Estimates, from a fitted model

# ML-estimated high-frequency dielectric constant; ML-estimated formation enthalpy [eV/atom]; ML-estimated total thermal conductivity [W/mK]; ML-estimated band gap [electron volts]; ML-estimated Young's modulus E [GPa]
SF: 2.7 -1.02 1.95 4.45 10.0
Sr₂Lu₃V₃Mo₂O₁₈: 4.0 -2.92 1.88 2.05 114
Na₃CoF₅: 1.8 -2.76 2.47 4.63 64
CaZnAsO (space group P4/nmm): 7.9 -1.68 2.50 1.54 95
Li8Tm2O7: 3.1 -2.67 4.48 6.44 161
Bi₂MnZnO₆: 6.5 -1.54 1.53 1.64 129
CaCu₂GeSe₄: 7.6 -0.77 0.94 1.82 54
CsSe2Tm: 5.1 -1.97 1.69 3.10 59